Estimated by a model fitted to DFT

{"compound": "wurtzite BeO", "system": "C on Be's site next to Li on Be's site", "method": "ML-HSE06", "complex binding energy for total charge +1 [eV]": 1.66}
{"compound": "rock-salt MgO", "system": "B atom occupying a Mg site next to a Na atom at an interstitial site", "method": "surrogate HSE06", "binding energy (positive if they attract) (between neutral defects) [eV]": 1.76}
{"compound": "diamond cubic Si", "space_group": "Fd-3m", "system": "first-neighbour pair formed by the Cr_i defect and the Si interstitial", "method": "surrogate HSE06", "remark": "shallow levels aren't counted", "(+2/+1) level measured from the valence band maximum [eV]": 0.07}
{"compound": "quartz-type GeO2", "system": "boron on the germanium site next to nitrogen at an oxygen site", "method": "ML-HSE06", "binding energy for B_Ge(-1) + N_O(-1) → B_Ge–N_O(-2) [eV]": -1.34}
{"compound": "SiC", "space_group": "F-43m", "system": "As_Si bound to a nearest-neighbour Si vacancy in the +2 charge state, 3C", "method": "ML-estimated r2SCAN", "migration barrier [eV]": 6.48}
{"compound": "monoclinic HfO2", "system": "substitutional lutetium on the hafnium sublattice next to sodium in place of one hafnium atom", "method": "surrogate HSE06", "remark": "shallow levels aren't counted", "position of the -1/-2 level above the VBM [eV]": 1.21}
{"compound": "germanium", "system": "Ga on Ge's site next to La on Ge's site", "method": "ML-estimated HSE06", "E_B (neutral) [eV]": 0.92}
{"compound": "2H-AlN", "system": "nearest-neighbour pair of Na at an interstitial site and C on the N sublattice", "method": "surrogate HSE06", "association energy for C_N(-1) + Na_i(+1) → C_N–Na_i(0) [eV]": 0.91}